Estimates, from a fitted model

Columns: ML-estimated bandgap [eV]; ML-estimated formation enthalpy [eV per atom]; ML-estimated Debye temperature Θ_D [K]; ML-estimated average atomic volume [Å³]; ML-estimated linear thermal expansion coefficient [10⁻⁶/K]
CdTe4Y2 = 1.19, -1.30, 170, 33.8, 9.3
Ge0.6TePb0.4 = 0.47, -0.27, 170, 30.0, 14.9
Cu3PS0.9Se3.1 = 1.58, -0.24, 270, 19.84, 11.3
Sr2TeO = 3.19, -2.50, 210, 26.7, 15.6
LiInGeS4 = 3.23, -0.84, 260, 22.8, 10.3
LiNb0.4Ta0.6O3 = 4.05, -2.89, 500, 10.55, 12.9
Eu2MgAs2 = 0.81, -1.27, 250, 26.9, 14.1
Na3InP1.95N0.05 = 1.40, -0.49, 300, 23.3, 24.7
LiNb0.15Ta0.85O3 = 4.23, -2.92, 490, 10.59, 12.4
Cs2LiSbBr6 (No. 225) = 2.63, -1.47, 140, 35.1, 38.1
La2CdTe4 = 1.23, -1.40, 170, 34.4, 10.8
BaSiS3 = 4.06, -1.65, 240, 25.8, 15.9
B0.97Mn0.03I3 = 3.05, -0.13, 93, 38.9, 29.1
ordered Hg0.5Cd0.5SnCu2S4 = 1.04, -0.45, 250, 21.2, 8.2
BaLa2NiO5 = 2.33, -2.99, 330, 15.13, 12.8
Ga0.9In0.1As0.28Sb0.72 = 0.62, -0.24, 280, 27.3, 6.7
KLi2Sb = 1.49, -0.64, 270, 25.6, 28.2
AsPAu (No. 9) = 0.79, -0.06, 240, 19.93, 11.6
Na3Zn6SbAs4 = 0.85, -0.41, 250, 21.1, 22.5
Na3MoN3 = 2.14, -0.47, 390, 15.25, 23.5
Ba3NiIrO6 = 0.60, -2.19, 290, 15.40, 12.9
Co1.23Al1.77O4 = 3.54, -2.72, 710, 9.63, 8.2
Mn0.59Zn0.41O = 3.38, -1.94, 480, 11.00, 11.1
I4/mmm Ca2CuO2F2 = 2.20, -2.95, 460, 12.55, 16.5